{"formula": "V2AlC/ZnO(10-10) Schottky contact", "xc": "ML-DFT-r2SCAN", "interfacial energy γ [J/m^2]": -0.90}
{"formula": "Pt3Si/ZnSe(110) Schottky contact", "xc": "ML-DFT-r2SCAN", "interfacial energy γ [J/m^2]": 1.08}
{"formula": "PdBi2/GaAs(001) Schottky contact", "xc": "ML-DFT-r2SCAN", "interfacial energy γ [J/m^2]": 0.74}
{"formula": "ErGa3/ZnTe(110) Schottky contact", "xc": "ML-DFT-r2SCAN", "interfacial energy γ [J/m^2]": 0.23}
{"formula": "MgY/c-BN(001) Schottky contact", "xc": "ML-DFT-r2SCAN", "interfacial energy γ [J/m^2]": 1.92}
{"formula": "Ta2Ni/Si(001) Schottky contact, with Ti segregation", "xc": "ML-DFT-r2SCAN", "interfacial energy γ [J/m^2]": 0.11}
{"formula": "FeSn/BP(110) Schottky contact", "xc": "ML-DFT-r2SCAN", "interfacial energy γ [J/m^2]": 2.04}
{"formula": "PdAs2/N-terminated diamond(111) Schottky contact", "xc": "ML-DFT-r2SCAN", "interfacial energy γ [J/m^2]": 4.72}
{"formula": "TiPt8/GaSb(001) Schottky contact", "xc": "ML-DFT-r2SCAN", "interfacial energy γ [J/m^2]": -0.21}
{"formula": "TiNi2Ga/3C-SiC(001) Schottky contact", "xc": "ML-DFT-r2SCAN", "interfacial energy γ [J/m^2]": 1.47}
{"formula": "HfSi/GaN(10-10) Schottky contact", "xc": "ML-DFT-r2SCAN", "interfacial energy γ [J/m^2]": 0.95}
{"formula": "YNi/AlGaN2(10-10) Schottky contact", "xc": "ML-DFT-r2SCAN", "interfacial energy γ [J/m^2]": -0.36}